Approximate values: calculated results with some random noise added.

We consider a vacant indium site complexed with a tungsten-for-indium substitution in c-indium(III) oxide, for which the approximate r²SCAN metastable transition level above valence band (+1/0) is about 0.4 eV.
This section concerns C on Si's site next to interstitial O in beta-Si3N4 (P63/m) (remark: C_Si–O_i(+2) can rearrange into a lower defect; C_Si–O_i can rearrange into a lower defect; the host may rearrange around C_Si–O_i(+2)), whose metastable transition level above valence band (+2/+1) in approximate HSE is about -0.3 eV.
Method: approximate HSE; property: metastable transition level above valence band (0/-1); structure: B on Si's site next to P on Si's site in HfSiO4 (I41/amd); value: about 7.1 eV.
Evaluating the metastable transition level above valence band (-1/-2) for interstitial hydrogen complexed with a lanthanum-for-hafnium substitution in HfO₂ (hafnia) (No. 29) with approximate r²SCAN gives about 1.65 eV.
Estimated metastable transition level above valence band (+1/0) for a strontium-for-zirconium substitution in monoclinic zirconium dioxide (remark: the host may rearrange around Sr_Zr(0)) (approximate HSE): about -0.6 eV.
The approximate r²SCAN prediction for the metastable transition level above valence band (-1/-2) of a nitrogen-for-oxygen substitution complexed with a fluorine-for-oxygen substitution in HfSiO₄ (hafnium silicate) (No. 141) (remark: the host may rearrange around F_O–N_O(-2)) is 4.28 eV.
